Approximate values from a learned model for possibly hypothetical materials.

ML-r2SCAN gives Y2Pt3ZnSi4 (space group P-4m2) an estimated band gap including spin-orbit coupling of 0.0 eV.
ML-r2SCAN predicts that Y₅Te₂Se₆ (space group C2/m, no. 12) has an estimated band gap including spin-orbit coupling of 0.3 eV.